Estimates, from a fitted model

Columns: ML-estimated elastic constant C11 [GPa]; ML-estimated thermal conductivity [W/(cm K)]
Al23Fe23Pd54 = 185 0.296
FeSF = 128 0.0447
Mg0.99Mn0.01H2O2 [P-3m1] = 160 0.157
Sc0.6Zr0.4 = 109 0.113
AgBr6Cl2Cs4Tb = 29.5 0.00282
Cu2TiCe3Ge2O14 = 210 0.0219
NiNdTeS = 116 0.0148
HBrO3 = 39.9 0.0147